Machine-learning estimates, not calculations

[ML-HSE06] cassiterite (SnO2), N-N pair (N(O)–N(O)): E_bind (N(O) (q = -1) + N(O) (q = 0) -> (N(O)-N(O)) (q = -1), energy cost of separating the pair) = 0.2 eV
[ML-estimated r2SCAN] Co1 Si2 in Fm-3m, #225, diffusion of the B(Co)-V(Co) complex, fluorite-type: migration barrier = 2.47 eV
[ML-predicted HSE06] Si2N2O in Cmc21, Al on Si's site next to interstitial Cr: E_bind (Fermi level at the valence band maximum, energy cost of separating the pair) = 1.32 eV
[estimated HSE06] anatase (TiO2), Cr-N pair (Cr(i)–N(i)) (remark: shallow levels aren't counted): ε(+3/+5) − Ev = 1.75 eV
[estimated HSE06] 2H-WS2 in P63/mmc, #194, Re-F pair (Re(W)–F(i)): E_bind (Re(W) (q = +1) + F(i) (q = -1) -> (Re(W)-F(i)) (q = 0), energy cost of separating the pair) = 0.4 eV
[ML-estimated HSE06] Si, Mg-Co pair (Mg(Si)–Co(i)): E_bind (Mg(Si) (q = 0) + Co(i) (q = +1) -> (Mg(Si)-Co(i)) (q = +1), energy cost of separating the pair) = 0.96 eV
[ML-HSE06] zinc-blende Si0.5Ge0.5, As-Co pair (As(Ge)–Co(i)), an ordered alloy (remark: shallow levels aren't counted): ε(+1/+2) − Ev = 0.61 eV
[ML-estimated r2SCAN] Al1 N1, interstitial C diffusion, neutral: migration barrier = 1.64 eV
[ML-estimated HSE06] Ga1 P1, As-O pair (As(Ga)–O(P)): E_bind (neutral defects, energy cost of separating the pair) = 1.52 eV
[surrogate HSE06] hexagonal La2O3 in P-3m1, #164, As-Cu pair (As(La)–Cu(i)) (remark: shallow levels aren't counted): Ec − ε(-3/-1) = 1.07 eV
[ML-estimated HSE06] C-type Sc2O3, substitutional S impurity at the O site next to a substitutional Na impurity at the Sc site (remark: shallow levels aren't counted): Ec − ε(+2/+4) = 4.81 eV
[estimated HSE06] Ga1 N1, Mn-Sb pair (Mn(Ga)–Sb(Ga)): E_bind (Mn(Ga) (q = -1) + Sb(Ga) (q = +2) -> (Mn(Ga)-Sb(Ga)) (q = +1), energy cost of separating the pair) = 0.96 eV
[estimated HSE06] bixbyite In2O3, vacancy-Cu pair (V(O)–Cu(i)): E_bind (V(O) (q = +2) + Cu(i) (q = +1) -> (V(O)-Cu(i)) (q = +3), energy cost of separating the pair) = -0.33 eV
[surrogate HSE06] h-boron nitride in P63/mmc, B-site Cu next to B-site Mg (remark: shallow levels aren't counted): ε(0/+1) − Ev = 0.89 eV
[ML-HSE06] cubic Y2O3 in Ia-3, #206, Se-Se pair (Se(O)–Se(O)) (remark: shallow levels aren't counted): ε(+3/+4) − Ev = 0.79 eV
[ML-predicted HSE06] beta-Ga2O3, As-Cl pair (As(O)–Cl(O)): E_bind (As(O) (q = +5) + Cl(O) (q = +1) -> (As(O)-Cl(O)) (q = +6), energy cost of separating the pair) = -1.11 eV